These calculated values have been blurred a little, so none is exact

magnesia (Fm-3m, no. 225), Sc–Sc defect pair (Sc<sub>Mg</sub>–Sc<sub>Mg</sub>); approximate HSE06; association energy (neutral pair from neutral constituents, positive = bound) 0.63 eV
zinc-blende gallium(III) antimonide (F-43m, no. 216), vacancy–H defect pair (V<sub>Sb</sub>–H<sub>i</sub>); approximate HSE06 (remark: v_Sb–H_i can rearrange into a lower defect; v_Sb can rearrange into a lower defect); association energy (neutral pair from neutral constituents, positive = bound) 2.38 eV
polar orthorhombic hafnium dioxide (Pca2<sub>1</sub>, no. 29), Ta–H defect pair (Ta<sub>Hf</sub>–H<sub>i</sub>); approximate HSE06; association energy (Ta<sub>Hf</sub> (q = +1) + H<sub>i</sub> (q = -1) ⇌ (Ta<sub>Hf</sub>-H<sub>i</sub>) (q = 0), positive = bound) -0.13 eV
θ-aluminium oxide, Al vacancy (V<sub>Al</sub>); approximate HSE06 (remark: the host may rearrange around v_Al(+1)); ε(0/+1) − E<sub>v</sub> 1.19 eV
InGaZnO4 (P2/m), vacancy of O next to a vacancy of O, an ordered alloy; approximate HSE06 (remark: v_O–v_O(+4) may not be converged); ε(+2/+4) − E<sub>v</sub> 1.88 eV
β-trisilicon tetranitride, Hf–Mg defect pair (Hf<sub>Si</sub>–Mg<sub>Si</sub>); approximate HSE06 (remark: the host may rearrange around Hf_Si–Mg_Si(+1)); ε(0/+1) − E<sub>v</sub> 0.17 eV
m-zirconium oxide, Ge–vacancy defect pair (Ge<sub>Zr</sub>–V<sub>Zr</sub>); approximate HSE06 (remark: the host may rearrange around Ge_Zr–v_Zr(0); the host may rearrange around Ge_Zr–v_Zr(-2)); ε(-2/0) − E<sub>v</sub> 2.19 eV
fluorite calcium difluoride, F–F defect pair (F<sub>i</sub>–F<sub>i</sub>); approximate HSE06; association energy (F<sub>i</sub> (q = -1) + F<sub>i</sub> (q = -1) ⇌ (F<sub>i</sub>-F<sub>i</sub>) (q = -2), positive = bound) 0.13 eV
4H-carborundum, N–F defect pair (N<sub>C</sub>–F<sub>i</sub>); approximate HSE06; ε(0/+2) − E<sub>v</sub> 0.06 eV
bixbyite yttrium(III) oxide, Zr–Zr defect pair (Zr<sub>Y</sub>–Zr<sub>Y</sub>); approximate HSE06; association energy (neutral pair from neutral constituents, positive = bound) 0.88 eV
wurtzite aluminium nitride (P6<sub>3</sub>mc, no. 186), vacancy-mediated In diffusion on the Al sublattice, triply negative; approximate HSE06; energy barrier for migration within the (0 0 1) plane 2.03 eV
alpha-gallium(III) nitride, F–F defect pair (F<sub>N</sub>–F<sub>N</sub>); approximate HSE06; association energy (neutral pair from neutral constituents, positive = bound) 0.92 eV
bixbyite indium sesquioxide, Mo–N defect pair (Mo<sub>In</sub>–N<sub>O</sub>); approximate HSE06; association energy (neutral pair from neutral constituents, positive = bound) 1.93 eV
zinc-blende gallium(III) arsenide, In–Si defect pair (In<sub>Ga</sub>–Si<sub>As</sub>); approximate HSE06 (remark: In_Ga–Si_As(0) may not be converged); association energy (Fermi level at the valence band maximum, positive = bound) -0.01 eV
beta-Ga2O3 (C2/m), Al on Ga's site next to Fe on Ga's site; approximate HSE06; association energy (neutral pair from neutral constituents, positive = bound) -0.25 eV
hafnium zirconate (Pc, no. 7), La–Sc defect pair (La<sub>Zr</sub>–Sc<sub>Hf</sub>), an ordered alloy; approximate HSE06; association energy (La<sub>Zr</sub> (q = -1) + Sc<sub>Hf</sub> (q = -1) ⇌ (La<sub>Zr</sub>-Sc<sub>Hf</sub>) (q = -2), positive = bound) -0.47 eV
rhombohedral LaAlO3 (R-3c), N on O's site next to a vacancy of O; approximate HSE06 (remark: N_O–v_O(+6) may not be converged); association energy (Fermi level at the valence band maximum, positive = bound) -0.44 eV
α-quartz SiO2 (P3221), Hf on Si's site next to interstitial F; approximate HSE06 (remark: Hf_Si–F_i(+1) can rearrange into a lower defect; the host may rearrange around Hf_Si–F_i(0); Hf_Si–F_i can rearrange into a lower defect; the host may rearrange around Hf_Si–F_i(+1)); ε(0/+1) − E<sub>v</sub> 0.68 eV
diamond-cubic elemental silicon (Fd-3m, no. 227), Be hopping between interstitial positions, doubly positive; approximate HSE06 (remark: The lowest form's or the saddle's largest moves, in the smaller cell and then in HSE06, add up to over 0.8 Å, so HSE06's value is less sure); 3D migration energy barrier E<sub>m</sub> 0.01 eV
C (Fd-3m), H migration by the interstitial mechanism, diamond-cubic, charge +1; approximate r2SCAN; 3D migration energy barrier E<sub>m</sub> 0.45 eV
h-boron nitride, Si–vacancy defect pair (Si<sub>B</sub>–V<sub>N</sub>); approximate HSE06; ε(-2/-1) − E<sub>v</sub> 5 eV
Cu2O (Pn-3m), vacancy of O next to a vacancy of O; approximate HSE06; association energy (V<sub>O</sub> (q = 0) + V<sub>O</sub> (q = 0) ⇌ (V<sub>O</sub>-V<sub>O</sub>) (q = 0), positive = bound) 0.25 eV
hexagonal La2O3 (P-3m1), N on O's site next to Si on La's site; approximate HSE06; association energy (N<sub>O</sub> (q = -1) + Si<sub>La</sub> (q = -1) ⇌ (N<sub>O</sub>-Si<sub>La</sub>) (q = -2), positive = bound) 0.66 eV
molybdenite (molybdenum(IV) sulfide) (P6<sub>3</sub>/mmc, no. 194), C–W defect pair (C<sub>S</sub>–W<sub>Mo</sub>); approximate HSE06; ε(-1/0) − E<sub>v</sub> 1.56 eV
anatase titania (I4<sub>1</sub>/amd, no. 141), vacancy-mediated N diffusion on the O sublattice, singly positive; approximate r2SCAN (remark: The lowest form's or the saddle's largest moves, in the smaller cell and then in HSE06, add up to over 0.8 Å, so HSE06's value is less sure); E<sub>mig</sub> along [0 1 0] 1.45 eV
CdTe (F-43m), Ni migration by the interstitial mechanism, zinc-blende, charge +1, unpaired electrons: 1; approximate r2SCAN (remark: The search reached its limit of time before it had tried every likely hop, so a lower path is likelier than usual); 3D migration energy barrier E<sub>m</sub> 0.25 eV
zinc-blende ZnTe (F-43m, no. 216), vacancy-mediated Sn diffusion on the Zn sublattice, net charge 0; approximate r2SCAN; 3D migration energy barrier E<sub>m</sub> 1.94 eV